These calculated values have been blurred a little, so none is exact.

[approximate r²SCAN] The segregation energy at the deepest site for the Pt(Sn) alloy at 700 K is -0.8 eV.
For a system consisting of Ni in Ag at 800 K, the approximate r²SCAN segregation energy at the deepest site is -0.1 eV.
Estimated segregation energy at the deepest site for Si in W at 900 K (approximate r²SCAN): -2.09 eV.
Modelling the Al(Mg) alloy at 850 K with approximate r²SCAN, one finds that the segregation energy at the deepest site is -0.4 eV.
Density functional theory with approximate r²SCAN puts the segregation energy at the deepest site for Hf in hcp Co at 600 K at -0.59 eV.
Here the segregation energy at the deepest site for the Au(Br) alloy at 600 K is given by approximate r²SCAN as -0.59 eV.
We report the approximate r²SCAN segregation energy at the deepest site for the Ti(Au) alloy at 850 K as about -0.22 eV.
